# Output of a DFT surrogate for known or invented materials

With ML-r²SCAN+rVV10 shifted to the HSE06 gap, we obtain for NbNO$_6$Se (C2/c) a direct-transition absorption onset at α = 10 × 10⁴ cm⁻¹ of 4.74 eV.